Predictions of a model fitted to DFT for possibly hypothetical materials (not calculations).

ML-r2SCAN+rVV10 with HSE06 band edges run on LiCl(100) (Fm-3m)/LaBr3(10-11) (P6_3/m) interface, lattice match 2 finished: E_v(LiCl) - E_v(LaBr3) = -0.57 eV
ML-r2SCAN+rVV10 with HSE06 band edges run on ZrO2(101) (P4_2/nmc)/ZnS(110) (F-43m) interface finished: E_v(ZrO2) - E_v(ZnS) = -2.03 eV
ML-r2SCAN+rVV10 with HSE06 band edges run on PbS(110) (Fm-3m)/InGaP2(100) (P-4m2) [zincblende (110)] interface finished: E_v(PbS) - E_v(InGaP2) = 0.15 eV
ML-r2SCAN+rVV10 with HSE06 band edges run on HfO2(011) (Pbca)/InGaP2(112) (P-4m2) [zincblende (110)] interface finished: E_v(HfO2) - E_v(InGaP2) = -3.03 eV
ML-r2SCAN+rVV10 with HSE06 band edges run on ZnAl2O4(111) (Fd-3m)/TiS3(001) (P2_1/m) interface finished: E_v(ZnAl2O4) - E_v(TiS3) = -0.34 eV
ML-r2SCAN+rVV10 with HSE06 band edges run on I41/amd ZrSiO4(100) on Pm-3m BaSnO3(100) finished: E_v(ZrSiO4) - E_v(BaSnO3) = -0.66 eV
ML-r2SCAN+rVV10 with HSE06 band edges run on AgGaS2(101) (I-42d)/AlP(110) (F-43m) interface finished: E_v(AgGaS2) - E_v(AlP) = -0.05 eV
ML-r2SCAN+rVV10 with HSE06 band edges run on ScPO4(110) (I4_1/amd)/CaF2(111) (Fm-3m) interface finished: E_v(ScPO4) - E_v(CaF2) = 1.54 eV
ML-r2SCAN+rVV10 with HSE06 band edges run on KBr(110) (Fm-3m)/Si3N4(10-10) (P6_3/m) interface finished: E_v(KBr) - E_v(Si3N4) = -0.88 eV
ML-r2SCAN+rVV10 with HSE06 band edges run on SrO(100) (Fm-3m)/Cu2S(101) (P4_32_12) interface finished: E_v(SrO) - E_v(Cu2S) = -1.18 eV
ML-r2SCAN+rVV10 with HSE06 band edges run on ZnAl2Te4(100) (I-4)/PbSe(100) (Fm-3m) interface finished: E_v(ZnAl2Te4) - E_v(PbSe) = -1.74 eV
ML-r2SCAN+rVV10 with HSE06 band edges run on KAs(001) (P2_12_12_1)/BaZnOS(001) (Cmcm) interface, lattice match 2 finished: E_v(KAs) - E_v(BaZnOS) = 1.73 eV
ML-r2SCAN+rVV10 with HSE06 band edges run on CuAlSe2(110) (I-42d)/Cu2SiSe3(010) (Cc) interface finished: E_v(CuAlSe2) - E_v(Cu2SiSe3) = -0.65 eV
ML-r2SCAN+rVV10 with HSE06 band edges run on GaN(11-20) (P6_3mc)/ZnS(110) (F-43m) interface finished: E_v(GaN) - E_v(ZnS) = -0.27 eV
ML-r2SCAN+rVV10 with HSE06 band edges run on Fm-3m HfO2(111) on Pnma YF3(101) finished: E_v(HfO2) - E_v(YF3) = 3.32 eV
ML-r2SCAN+rVV10 with HSE06 band edges run on InSb(110) (F-43m)/ScAlN2(010) (Pmc2_1) [wurtzite (10-10)] interface, lattice match 2 finished: E_v(InSb) - E_v(ScAlN2) = 1.79 eV
ML-r2SCAN+rVV10 with HSE06 band edges run on C(111) (Fd-3m)/HgCdO2(100) (C2/m) interface finished: E_v(C) - E_v(HgCdO2) = -0.10 eV
ML-r2SCAN+rVV10 with HSE06 band edges run on CaCO3(0001) (R-3c)/CdS(110) (F-43m) interface finished: E_v(CaCO3) - E_v(CdS) = -1.17 eV
ML-r2SCAN+rVV10 with HSE06 band edges run on P3121 BeF2(10-10) on Fd-3m C(100), fit 3 finished: E_v(BeF2) - E_v(C) = -5.28 eV
ML-r2SCAN+rVV10 with HSE06 band edges run on XeF4(10-2) (P2_1/c)/BaO(100) (Fm-3m) interface finished: E_v(XeF4) - E_v(BaO) = -2.68 eV
ML-r2SCAN+rVV10 with HSE06 band edges run on ThOSe(001) (P4/nmm)/Si(110) (Fd-3m) interface, lattice match 2 finished: E_v(ThOSe) - E_v(Si) = -0.94 eV
ML-r2SCAN+rVV10 with HSE06 band edges run on CsCuO(100) (Cmcm)/C(100) (Fd-3m) interface finished: E_v(CsCuO) - E_v(C) = 1.03 eV
ML-r2SCAN+rVV10 with HSE06 band edges run on HfZrO4(001) (P2_1) [ferroelectric hafnia (100)]/GaP(100) (F-43m) interface finished: E_v(HfZrO4) - E_v(GaP) = -3.63 eV
ML-r2SCAN+rVV10 with HSE06 band edges run on SrSi6N8(110) (Imm2)/Ca4P2O(001) (I4/mmm) interface finished: E_v(SrSi6N8) - E_v(Ca4P2O) = -1.53 eV